Note: every value here is a machine-learned estimate of the named method's result; none was calculated or measured. Some random noise has been added.

Estimated r2SCAN predicts the dopant segregation energy (best interface site relative to the semiconductor interior, negative if the interface is preferred) for interstitial Fe at the boundary between Si(111) and a film of Pd5In3 (remark: an idealized interface) to be -1.1 eV.
With the estimated r2SCAN functional, the solute segregation energy (energy with the dopant at its preferred interface site less that with it in the semiconductor) for Ge on a host lattice site placed at the ScP-on-Si(001) interface (remark: an idealized interface) works out to about 0.4 eV.
Our estimated r2SCAN estimate of the segregation energy (energy change on moving the dopant from inside the semiconductor to its most stable interface site) for a single Cr interstitial placed at the Ti2Ga3 (relaxed from COD 1522704)-on-Si(111) interface (remark: an idealized interface) is -2.1 eV.
Estimated best-site segregation energy (interface minus semiconductor interior) for an interstitial Na atom at the interface of Zr5Si3 on Si(111) (remark: an idealized interface) (estimated r2SCAN): -0.6 eV.
The estimated r2SCAN prediction for the interfacial segregation energy of an extra W atom between lattice sites sitting between the NbSi2 film and the SiGe(110) surface (remark: an idealized interface) is about -3.9 eV.
Density functional theory with estimated r2SCAN puts the dopant segregation energy for substitutional Mg at an interface site in the ZrGe/Si(001) stack (remark: an idealized interface) at -2.9 eV.
Estimated r2SCAN puts the interface segregation energy for the HfGe/Si(001) interface with Mg at a site normally held by Si (remark: an idealized interface) at -3.5 eV.
For the S interstitial at an interface site in the ScGe/Ge(111) stack (remark: an idealized interface), the estimated r2SCAN interface segregation energy (lowest-energy interface site minus semiconductor bulk site) is about -2.24 eV.
Turning to the NbB (relaxed from COD 1511254)/Si(111) heterointerface hosting substitutional Se on the Si site (remark: an idealized interface), the estimated r2SCAN segregation energy per atom (most stable interface position minus a position inside the semiconductor) amounts to -2.1 eV.
For a single O interstitial at the junction of Pt (fcc) and Ge(001) (remark: an idealized interface), the segregation energy (best interface site versus semiconductor bulk, negative values favour pile-up) at the estimated r2SCAN level of theory is -0.7 eV.
In the case of an extra Fe atom between lattice sites at the boundary between Ge(001) and a film of NbPtSi (remark: an idealized interface), the dopant segregation energy (best interface site relative to the semiconductor interior, negative if the interface is preferred) from estimated r2SCAN is -2.1 eV.
For interstitial C located at the SiGe(110)/NiSi boundary (remark: an idealized interface), we find the estimated r2SCAN best-site segregation energy to be about -2.0 eV.
For Fe at an interstitial site at the interface of ZrMo2 on Si(001) (remark: an idealized interface), estimated r2SCAN gives the best-site segregation energy as -2.12 eV.
